Machine-learning estimates:

Calculations on Nb6GaAs5S6 [P4/mmm] with ML-r2SCAN meta-GGA yield a resistivity ρ at 300 K of 83 μΩ·cm.
With ML-r2SCAN meta-GGA, we obtain for amorphous Ge$_{0.81}$Hf$_{0.1}$Al$_{0.05}$Bi$_{0.04}$O$_{1.96}$ (remark: a learned potential made the glass) a static dielectric constant ε$_0$ of 7.26.